According to ML-r2SCAN with HSE06 band edges, Pd5In3 on c-BN(001) (remark: this method failed a lab check) has an electron barrier of 3.38 eV.
At the ML-r2SCAN with HSE06 band edges level, a TiAl3/ZnTe (001) Schottky contact (remark: this method failed a lab check) shows an electron barrier of 1.09 eV.